Surrogate-model predictions

1. V3Sb(110) with a β-W(100) overlayer: ML-r²SCAN+rVV10 work of separation 6.51 J/m²